A fitted model's guesses (not calculations).

1. NaCaAlSi$_{2}$O$_{7}$(201) surface (P2$_{1}$, no. 4): ML-r2SCAN surface energy per unit area 1.20 J m-2
2. TiCr2O8 (C2/c), temperature: 300: ML-r2SCAN+rVV10 average LTC at 300 K excluding isotope scattering, from r2SCAN Boltzmann transport calculations 1.86 W m⁻¹ K⁻¹
3. Ta$_{3}$Ru/a-SiO$_{2}$ interface: ML-r2SCAN (remark: a learned potential made the glass) unrelaxed W$_{sep}$ 2.25 J m-2
4. Sr$_{5}$Ni$_{3}$ (I4/mcm, no. 140): ML-r2SCAN plasma energy ħω_p 1.89 eV
5. PtGe$_{15}$O$_{32}$ (R3, no. 146): ML-r2SCAN0 optical dielectric constant 3.86
6. Na$_{4}$Cu$_{8}$Ag$_{3}$Cl$_{18}$ (R3, no. 146): ML-HSE06 estimated band gap E$_{g}$ 0.00 eV
7. YInO$_{3}$ (P6$_{3}$cm, no. 185), hafnium-on-yttrium substitution (HfY): ML-r2SCAN with HSE06 band edges (remark: further charges may be stable) acceptor ionization energy (0/1-) 3.72 eV
8. Sr$_{0.5}$Ca$_{0.5}$Hf$_{0.25}$Sn$_{0.75}$O$_{3}$/LaScO$_{3}$ heterojunction on a (001) PrScO$_{3}$ substrate: an ML model of a dielectric-dependent hybrid + spin-orbit coupling (remark: this method failed a lab check) conduction band discontinuity ΔE$_{c}$ (positive if higher in LaScO$_{3}$) 1.55 eV
9. NbNi3Bi3B4 (I4/mmm): ML-r2SCAN shear modulus 29.9 GPa
10. PbSb$_{2}$O$_{6}$(101) surface (P4$_{2}$/mnm, no. 136): ML-r2SCAN surface energy per unit area 0.54 J m-2
11. amorphous Ag16Te84: ML-r2SCAN+rVV10 (remark: a learned potential made the glass) elastic modulus 26.6 GPa
12. Zr$_{4}$TiGeO$_{12}$(001) surface (P2$_{1}$, no. 4): ML-r2SCAN surface energy per unit area 1.27 J m-2
13. SrLu$_{4}$MgC$_{6}$O$_{20}$ (P2$_{1}$/c, no. 14): ML-HSE06 estimated band gap E$_{g}$ 6.99 eV
14. a-Mo$_{69}$N$_{31}$: ML-r2SCAN (remark: a learned potential made the glass) volumetric mass density 9.09 g/cc
15. amorphous Ge34Ga25Si5Te36: ML-r2SCAN+rVV10 (remark: a learned potential made the glass) ΔE$_{f}$ -0.06 eV/atom
16. LiTlSeO4 (P63), (10-10) surface, from the bulk band edges: ML-HSE06 ionization potential (IP) 7.51 eV